C14H10O5 in P-1 by ML-r²SCAN+rVV10 → estimated band-gap energy 2.42 eV
Gd6AlGa3Fe2O17 in R3m by ML-r²SCAN+rVV10 → εs 19.1
a-Si0.79K0.15Al0.06O1.745 by ML-r2SCAN (remark: a learned potential made the glass) → dielectric constant κ (static) 4.84
amorphous Si98Al2 oxynitride with 24% N by ML-r²SCAN with HSE06's shift (remark: a learned potential made the glass; this method failed a lab check) → estimated optical band gap Eg from the Tauc plot 5.71 eV
SrAl3CoO7 in Ama2 by ML-r2SCAN → clamped-ion dielectric permittivity ε(∞) 3.35
magnesium orthotellurate (Mg3TeO6) in R-3, P replacing Te (P_Te) by ML-DD-RSH-CAM (remark: further charges may be stable) → (1+/0) thermodynamic transition level above the valence band edge 2.07 eV
Mn2CuBrCl6 in I4/mmm by ML-r²SCAN+rVV10 → me* 1.45 m_e
Ti(10-10) on top of hexagonal MoS2(0001) by ML-r²SCAN+rVV10 (remark: this method failed a lab check) → work of separation 2.34 J/m^2